SiGe (Ge fraction 0.21875)/SiGe (Ge fraction 0.875), strained to Ge (001)
functional: ML-HSE06+SOC
estimated Eg(Si₀.₇₈₁₂₅Ge₀.₂₁₈₇₅): 0.53 eV

ZnS0.0625Te0.9375/Zn0.875Mg0.125Te on InAs(110)
functional: ML-HSE06+SOC
estimated Eg(ZnS₀.₀₆₂₅Te₀.₉₃₇₅): 1.8 eV

AlGaP (Al fraction 0.9375)/SiSn (Sn fraction 0.09375), strained to GaAs (001)
functional: ML-HSE06+SOC
estimated Eg(Al₀.₉₃₇₅Ga₀.₀₆₂₅P): 1.8 eV

Si/Al₀.₄₃₇₅Ga₀.₅₆₂₅As₀.₃₇₅P₀.₆₂₅, strained to Si₀.₉₀₆₂₅Sn₀.₀₉₃₇₅ (110)
functional: ML-HSE06+SOC
estimated Eg(Si): 1.0 eV

GeSn (Sn fraction 0.0625)/AlAs, strained to GaSb (001)
functional: ML-HSE06+SOC
estimated Eg(Ge₀.₉₃₇₅Sn₀.₀₆₂₅): 0.10 eV

In₀.₆₂₅Ga₀.₃₇₅As₀.₀₆₂₅P₀.₉₃₇₅/AlGaP (Al fraction 0.25), strained to GaAs (001)
functional: ML-HSE06+SOC
estimated Eg(In₀.₆₂₅Ga₀.₃₇₅As₀.₀₆₂₅P₀.₉₃₇₅): 1.7 eV

Hg₀.₀₆₂₅Mg₀.₉₃₇₅S₀.₆₈₇₅Se₀.₃₁₂₅/In₀.₄₃₇₅Ga₀.₅₆₂₅As₀.₁₂₅P₀.₈₇₅, strained to In₀.₆₂₅Ga₀.₃₇₅P (001)
functional: ML-HSE06+SOC
estimated Eg(Hg₀.₀₆₂₅Mg₀.₉₃₇₅S₀.₆₈₇₅Se₀.₃₁₂₅): 3.4 eV

AlGaN (Al fraction 0.6875)/In₀.₂₅Al₀.₀₆₂₅Ga₀.₆₈₇₅N, strained to GaN (0001)
functional: ML-HSE06+SOC
estimated Eg(Al₀.₆₈₇₅Ga₀.₃₁₂₅N): 4.4 eV

Zn₀.₁₂₅Mg₀.₈₇₅S₀.₃₁₂₅Se₀.₆₈₇₅/GaSb, strained to InAs (001)
functional: ML-HSE06+SOC
estimated Eg(Zn₀.₁₂₅Mg₀.₈₇₅S₀.₃₁₂₅Se₀.₆₈₇₅): 2.9 eV

Sn0.125Ge0.875/Si0.25Ge0.75 on GaP(001)
functional: ML-HSE06+SOC
estimated Eg(Sn₀.₁₂₅Ge₀.₈₇₅): 0.35 eV

AlSb/MgSeTe (Te fraction 0.5), strained to Al₀.₆₈₇₅Ga₀.₃₁₂₅Sb (001)
functional: ML-HSE06+SOC
estimated Eg(AlSb): 1.5 eV

In0.75Ga0.25As/Al0.4375Ga0.5625As on In0.25Al0.75P(001)
functional: ML-HSE06+SOC
estimated Eg(In₀.₇₅Ga₀.₂₅As): 0.49 eV